# Surrogate-model predictions for real and hypothetical materials

ML-DFT (r2SCAN) predicts that Pt₂La₂Si₃ (space group C2/m, No. 12) has a volumetric mass density of 8.79 g cm⁻³.
ML-DFT (r2SCAN) predicts that RhPd₃O₆ (space group Cmmm, No. 65) has a visible light transmittance of a 10 nm film of 31.2 %.
ML-r²SCAN+rVV10 gives Pd(111) on ZnAl₂O₄(001) (spinel structure) (remark: this method failed a lab check) a work of adhesion (capped at twice the metal surface energy) of 1.12 J/m^2.
ML-DFT (r2SCAN) gives ZnHg₂S₃ (space group Cc, No. 9) a r2SCAN-calculated gap in the absence of spin-orbit effects of 0.56 eV.